Machine-learning estimates, not calculations

At the surrogate r²SCAN+rVV10 level, magnesium(10$\bar{1}$1) on hafnium tritelluride (001) shows a work of separation of 0.9 J/m^2. According to surrogate r²SCAN+rVV10, hexagonal boron nitride (0001) on uranium trioxide (110) has a work of separation of 0.3 J/m^2. According to surrogate r²SCAN+rVV10, tantalum diantimonide (20$\bar{1}$) on HfW$_2$(100) has a work of separation of 3.2 J/m^2. According to surrogate r²SCAN+rVV10, hexagonal niobium nitride (10$\bar{1}$0) on gallium phosphide (100) (remark: this method failed a lab check: work of separation) has a work of separation of 1.3 J/m^2. According to surrogate r²SCAN+rVV10, Fm-3m LaS(100) on C2/m TaSb2(20-1) has a work of separation of 1.5 J/m^2. At the surrogate r²SCAN+rVV10 level, strontium sulfide (100) on SrN$_6$(001) shows a work of separation of 0.4 J/m^2. At the surrogate r²SCAN+rVV10 level, P63/mmc Zr2InN(0001) on Pmc21 AlGaN2(100) [wurtzite (11-20)] (remark: this method failed a lab check: work of separation) shows a work of separation of 3.5 J/m^2. At the surrogate r²SCAN+rVV10 level, Pm-3m SrTiO3(110) on Pnma MoO3(100) shows a work of separation of 0.3 J/m^2. At the surrogate r²SCAN+rVV10 level, KSmS$_2$(10$\bar{1}$4) on AlInP$_2$(112) [zincblende (110)] shows a work of separation of 0.6 J/m^2. According to surrogate r²SCAN+rVV10, Pd$_{13}$Te$_3$(111) on CaCd$_2$As$_2$(0001) (remark: this method failed a lab check: work of separation) has a work of separation of 2.1 J/m^2. According to surrogate r²SCAN+rVV10, zinc orthostannate (001) [spinel (100)] on monoclinic gallium oxide (100) has a work of separation of 2.2 J/m^2. According to surrogate r²SCAN+rVV10, Al(001) on K-ended KMgF3(001) (cubic perovskite structure) (remark: this method failed a lab check: a work of adhesion's change between two substrates) has a work of separation of 0.3 J/m^2.